Ti3Cu4 (I4/mmm)
functional: ML-DFT-r2SCAN
ΔEf: -0.13 eV/atom

YSi5As (P4/mmm)
functional: ML-DFT-HSE06
estimated band gap Eg: 0.00 eV

(100) Sc3AsP2 surface (Pnma)
functional: ML-r2SCAN+rVV10
E_vac − EF: 4.50 eV

NaInCl4 (I41/a)
functional: an ML model of an optimally tuned hybrid with spin-orbit coupling
estimated band gap Eg: 6.69 eV

Ca4EuO(BO3)3 (R-3m)
functional: ML-DFT-r2SCAN
mh: 4.1 m_0

(21-31) MgGa2GeN4 surface (R-3)
functional: ML-DFT-r2SCAN
E_vac − E_VBM: 4.91 eV

CuHf3N3H4Br (P-1)
functional: ML-r2SCAN+D4
ΔEf: -1.06 eV/atom

interface of In0.625Ga0.375As with In0.0625Ga0.9375Sb (substrate: GaSb(001))
functional: ML-HSE06 with spin–orbit coupling
remark: this method failed a lab check
conduction band step from In0.625Ga0.375As to In0.0625Ga0.9375Sb: 0.80 eV

Hf2Sb3 (P4/nmm)
functional: ML-r2SCAN+rVV10
Drude plasma frequency: 3.93 eV

InCrO4F (C2/m)
functional: ML-DFT-HSE06
electronic part of the relative permittivity (εel): 3.07

Nb2PS10 (P21212), vacancy on the P sublattice (V_{P})
functional: ML-r2SCAN+rVV10 with HSE06 band edges
remark: further charges may be stable
(0/-1) defect level above the top of the valence band: 1.06 eV

Ba2CuAmO6 (I4/mmm)
functional: ML-DFT-r2SCAN
estimated band gap Eg: 0.46 eV

(001) Pa4N5 surface (I4/m)
functional: an ML model of the study of adsorption in HSE06 (starting from r2SCAN's structures)
DFT-HSE06 adsorption energy of atomic sulfur: -2.17 eV

RbTl2BiBr6 (R3)
functional: ML-r2SCAN+rVV10
me*: 1.57 m_0

Ni2PuRuCl12 (P21)
functional: ML-r2SCAN+U+rVV10
bulk modulus B0: 21.5 GPa

YCu2/SiGe(100)
functional: ML-r2SCAN with HSE06 band edges
remark: this method failed a lab check
n-type Schottky barrier height: 0.33 eV